Rough figures, taken from calculations and perturbed at random.

The migration barrier (within the (0 0 1) plane) obtained with approximate r²SCAN for Al-vacancy-assisted migration of Al-site Ge in Al2O3 (R-3c, corundum, doubly negative) is 2.1 eV.
Question: For the indium dopant replacing silicon at site 2 of plane 1, next to 1 Ti, 2 Ge and 2 Si atoms, at the interface between Si0.5Ge0.5 and amorphous Ti0.33(Si,Ge)0.67 (sample 2), what is the segregation energy from the bulk in approximate r²SCAN (VASP, relaxed)? Answer: -0.49 eV.
At the approximate r²SCAN+rVV10 level, the unrelaxed work of separation for monolayer SnS2 on V(100) (remark: the sheet didn't stay whole) is 8.9 J/m².
For Sn substituting for Ge or Si at the Si0.75Ge0.25/Si(110) heterointerface (2D concentration of 1.19×10¹⁴ atoms per cm²) (remark: the alloy is an ordered stand-in), approximate r²SCAN gives the shift of the band offsets (Si0.75Ge0.25 less Si) as 0.0 eV.
Approximate r²SCAN puts the segregation energy (from the interior of Si) for Br as an interstitial at the interface of Si0.75Ge0.25 on Si(001) (1.69×10¹⁴ per cm²) (remark: the alloy is an ordered stand-in) at about -0.2 eV.
